We used a machine-learned model to estimate what the named method would give for every value below; these are not calculations or measurements. Some random noise has been added.

For a vacancy whose nearest neighbours include two Ge and two B in Si (Fd-3m) (remark: all defects neutral), the total binding energy at the ML-estimated HSE06 level of theory is 2.6 eV.
The binding energy obtained with ML-estimated HSE06 for the Ru_Ge substitutional defect and a single S atom replacing Ge in adjacent positions in the Ge lattice (remark: all defects neutral) is about 1.52 eV.
Estimated binding energy of the added interstitial for an extra W atom between lattice sites attached to a vacancy with two S on neighbouring lattice sites in germanium (remark: all defects neutral) (ML-estimated HSE06): 2.46 eV.
If ML-estimated HSE06 is used for the defect in silicon made by adding an extra Cl atom between lattice sites to a dopant-vacancy complex of composition In3V (remark: all defects neutral), the resulting interstitial-to-cluster binding energy is 3.8 eV.
In the case of a vacancy with one Se on neighbouring lattice sites in silicon with the Hf_i defect attached (remark: all defects neutral), the binding energy of the added interstitial from ML-estimated HSE06 is about 3.23 eV.
The defect-defect binding energy that ML-estimated HSE06 assigns to the Fe interstitial with Fe occupying one Ge site as its nearest neighbour in germanium (remark: all defects neutral) is 1.8 eV.
Within the ML-estimated HSE06 approximation, the neutral-pair binding energy for the first-neighbour pair formed by Sb occupying one Ge site and substitutional Y in Ge (Fd-3m) takes the value about 1.9 eV.
Applied to the complex formed when the Pd interstitial joins the GeV complex in silicon (remark: all defects neutral), ML-estimated HSE06 gives the stepwise interstitial binding energy as 4.06 eV.
Note that the ML-estimated HSE06 total binding energy (fully separated minus clustered, neutral charge states throughout) for a vacant site bordered by two Be and two C in substitutional positions in Ge (Fd-3m) is 1.3 eV.
For a system consisting of the Se2V complex in germanium with the Pd interstitial attached, the ML-estimated HSE06 neutral-interstitial binding energy is about 2.2 eV.
In the ML-estimated HSE06 description of a complex of one vacancy and three In and one B on adjoining lattice sites in silicon, the total complex binding energy (summed formation energies of the neutral constituents minus that of the neutral cluster) is about 5.6 eV.
